Output of a DFT surrogate for possibly hypothetical materials (not simulated directly)

MnPS3(001) covered by NiSb(10-11); ML-r²SCAN+rVV10 (remark: this method failed a lab check); separation work: 0.71 J m-2
I4/mmm OsAl2(001) on I4/mmm Ba2ZnN2(001); ML-r²SCAN+rVV10 (remark: this method failed a lab check); separation work: 1.44 J m-2
P-3m1 Sm2O2S(0001) on Immm Na2PtO2(010); ML-r²SCAN+rVV10 (remark: this method failed a lab check); separation work: 0.95 J m-2
hexagonal CdS(0001)B covered by TiGa3(112), lattice match 3; ML-r²SCAN+rVV10 (remark: this method failed a lab check); separation work: 1.34 J m-2
Pd(111) covered by MoO3(100); ML-r²SCAN+rVV10 (remark: this method failed a lab check); separation work: 1.02 J m-2
trigonal La2O3(0001) covered by BaTe2(112); ML-r²SCAN+rVV10 (remark: this method failed a lab check); separation work: 0.66 J m-2
Hf3AlN(021) covered by Zr(0001); ML-r²SCAN+rVV10 (remark: this method failed a lab check); separation work: 3.66 J m-2
Fm-3m ZrN(100) on Fd-3m HfW2(111); ML-r²SCAN+rVV10 (remark: this method failed a lab check); separation work: 3.79 J m-2
Fm-3m RbBr(110) on I-42d CuInSe2(101), fit 2; ML-r²SCAN+rVV10 (remark: this method failed a lab check); separation work: 0.36 J m-2
ZrH2(101) covered by TmOI(001); ML-r²SCAN+rVV10 (remark: this method failed a lab check); separation work: 0.37 J m-2
As2Te3(100) covered by Y3TaO7(010); ML-r²SCAN+rVV10 (remark: this method failed a lab check); separation work: 0.39 J m-2
YCrO3(110) covered by Pt(111); ML-r²SCAN+rVV10 (remark: this method failed a lab check); separation work: 1.84 J m-2
R-3m KLaTe2(10-14) on F-43m ErAuSn(110); ML-r²SCAN+rVV10 (remark: this method failed a lab check); separation work: 1.00 J m-2
CuAlSe2(110) covered by SiGe(110); ML-r²SCAN+rVV10 (remark: this method failed a lab check); separation work: 1.74 J m-2
Cu2ZnGeTe4(001) covered by LuS(100); ML-r²SCAN+rVV10 (remark: this method failed a lab check); separation work: 1.57 J m-2
InGaAs2(001) [zincblende (100)] covered by RbSmSe2(10-14); ML-r²SCAN+rVV10 (remark: this method failed a lab check); separation work: 0.76 J m-2
Ta2C(01-11) covered by SrY2O4(001); ML-r²SCAN+rVV10 (remark: this method failed a lab check); separation work: 1.84 J m-2
MgO(100) covered by LiH(100), lattice match 2; ML-r²SCAN+rVV10 (remark: this method failed a lab check); separation work: 0.57 J m-2
Rb2Se3(110) covered by NbAs2(10-1); ML-r²SCAN+rVV10 (remark: this method failed a lab check); separation work: 0.42 J m-2
BaS(100) covered by Ti3Al(10-10); ML-r²SCAN+rVV10 (remark: this method failed a lab check); separation work: 1.26 J m-2
AgInS2(110) covered by Fe(110), lattice match 2; ML-r²SCAN+rVV10 (remark: this method failed a lab check); separation work: 2.20 J m-2
P-6m2 MoP(10-11) on P-3m1 Ni2In3(0001), fit 4; ML-r²SCAN+rVV10 (remark: this method failed a lab check); separation work: 2.54 J m-2
Lu2Sn2O7(110) covered by ilmenite-type CaSnO3(10-14); ML-r²SCAN+rVV10 (remark: this method failed a lab check); separation work: 1.46 J m-2
Li3TaO4(010) covered by TaSb2(001); ML-r²SCAN+rVV10 (remark: this method failed a lab check); separation work: 1.19 J m-2